These calculated values have been blurred a little, so none is exact

{"compound": "4H-SiC", "space_group": "P63mc", "system": "complex of a S_C substitution and the Si vacancy", "method": "approximate HSE06", "remark": "S_C–v_Si can rearrange into a lower defect; v_Si can rearrange into a lower defect", "binding energy of the +1 complex [eV]": 3.3}
{"compound": "bulk 2H-MoS2", "system": "nearest-neighbour pair of O at a site normally held by S and Ti occupying one Mo site", "method": "approximate HSE06", "energy lowering upon pairing, O_S(0) + Ti_Mo(-2) → O_S–Ti_Mo(-2) [eV]": 0.36}
{"compound": "2H-WS2", "space_group": "P63/mmc", "system": "Re-on-W substitution and substitutional Cl on the S site on neighbouring sites", "method": "approximate HSE06", "remark": "the donor level of Re_W is probably too deep", "binding energy of the complex formed via Cl_S(0) + Re_W(0) → Cl_S–Re_W(0) [eV]": 0.36}
{"compound": "zinc-blende SiGe", "space_group": "F-43m", "system": "B atom occupying a Si site paired with substitutional P on the Ge sublattice, an ordered alloy", "method": "approximate HSE06", "remark": "B_Si–P_Ge(0) can rearrange into a lower defect; B_Si(-1) can rearrange into a lower defect", "charge-neutral pair binding energy [eV]": 1.33}
{"compound": "polar orthorhombic HfO2", "system": "Al_Hf-N_O complex", "method": "approximate HSE06", "equilibrium binding energy at mid-gap [eV]": -0.24}
{"compound": "monoclinic ZrO2", "space_group": "P21/c", "system": "F on O's site next to Nb on Zr's site", "method": "approximate HSE06", "association energy for F_O(+1) + Nb_Zr(+1) → F_O–Nb_Zr(+2) [eV]": -0.08}
{"compound": "bixbyite In2O3", "system": "complex of Ge on the In site and Mo replacing an In atom", "method": "approximate HSE06", "energy gain upon Ge_In(+1) + Mo_In(+2) → Ge_In–Mo_In(+3) [eV]": -0.54}
{"compound": "hexagonal GaN", "system": "As-on-N substitution next to the C-on-N substitution", "method": "approximate HSE06", "energy released by the reaction As_N(+1) + C_N(0) → As_N–C_N(+1) [eV]": 1.4}
{"compound": "α-quartz SiO2", "system": "N occupying one O site paired with the Al-on-Si substitution at nearest-neighbour distance", "method": "approximate HSE06", "fixed-charge binding energy for Al_Si(0) + N_O(+1) → Al_Si–N_O(+1) [eV]": 1.48}
{"compound": "beta-Ga2O3", "space_group": "C2/m", "system": "Li on Ga's site next to N on O's site", "method": "approximate HSE06", "energy released by the reaction Li_Ga(-1) + N_O(+1) → Li_Ga–N_O(0) [eV]": 1.72}
{"compound": "Si-I", "system": "Au_Si-Ge_Si pair", "method": "approximate HSE06", "binding energy (attraction positive) for Au_Si(-1) + Ge_Si(0) → Au_Si–Ge_Si(-1) [eV]": -0.18}
{"compound": "zircon, ZrSiO4", "system": "F on O's site next to P on Si's site", "method": "approximate HSE06", "binding energy for E_F pinned at the valence band's top [eV]": -0.98}
{"compound": "C", "space_group": "Fd-3m", "system": "extra, interstitial C atom next to a C_i interstitial", "method": "approximate HSE06", "defect-pair binding energy for C_i(0) + C_i(0) → C_i–C_i(0) [eV]": 6.73}
{"compound": "wurtzite AlN", "space_group": "P63mc", "system": "Hf at a site normally held by Al as a nearest neighbour of Ga occupying one Al site", "method": "approximate HSE06", "neutral binding energy [eV]": 0.22}
{"compound": "A-La2O3", "system": "F_O-Sr_La pair", "method": "approximate HSE06", "association energy for F_O(-1) + Sr_La(-1) → F_O–Sr_La(-2) [eV]": 0.19}
{"compound": "α-Al2O3", "system": "nearest-neighbour configuration of substitutional Zr on the Al site and Zr occupying one Al site", "method": "approximate HSE06", "fixed-charge binding energy (q = -2) [eV]": 1.67}
{"compound": "HfZrO4", "space_group": "Pc", "system": "complex of N replacing an O atom and a W_Hf substitution, an ordered alloy", "method": "approximate HSE06", "remark": "some electrons of N_O–W_Hf(-5) may be the host's own; N_O–W_Hf(-5) may not be converged; some electrons of W_Hf(-4) may be the host's own; a level of N_O–W_Hf may be missing", "stabilization energy of the pair in N_O(-1) + W_Hf(-4) → N_O–W_Hf(-5) [eV]": -0.42}
{"compound": "zinc-blende AlAs", "system": "Te occupying one As site as a nearest neighbour of a single Te atom replacing As", "method": "approximate HSE06", "remark": "the host may rearrange around Te_As–Te_As(0)", "neutral-state association energy [eV]": 0.2}
{"compound": "zinc-blende GaP", "system": "P monovacancy paired with Si substituting for Ga at nearest-neighbour distance", "method": "approximate HSE06", "remark": "Si_Ga–v_P can rearrange into a lower defect; v_P can rearrange into a lower defect", "energy released by the reaction Si_Ga(+1) + v_P(+1) → Si_Ga–v_P(+2) [eV]": -0.62}
{"compound": "sinoite (Si2N2O)", "system": "nearest-neighbor pair of N on the O site and B at a Si site", "method": "approximate HSE06", "pair binding energy for a Fermi level at the conduction band's bottom [eV]": -1.56}
{"compound": "tetragonal SrTiO3", "system": "Nb on Ti's site next to a vacancy of O", "method": "approximate HSE06", "remark": "sensitive to the host's soft mode; the perfect host can distort, which the reference lacks", "binding energy (positive if they attract) (between neutral defects) [eV]": -0.63}
{"compound": "rutile GeO2", "system": "nearest-neighbor pair of a Sb_Ge substitution and Ga replacing a Ge atom", "method": "approximate HSE06", "E_B (neutral) [eV]": 3.63}
{"compound": "hafnon, HfSiO4", "system": "F_O-V_O complex", "method": "approximate HSE06", "charge-conserving binding energy for F_O(+1) + v_O(+2) → F_O–v_O(+3) [eV]": -0.06}
{"compound": "anatase (TiO2)", "system": "first-neighbour pair formed by substitutional Mg on the Ti site and substitutional Al on the Ti site", "method": "approximate HSE06", "binding energy (positive if they attract) (Fermi level at mid-gap) [eV]": -0.15}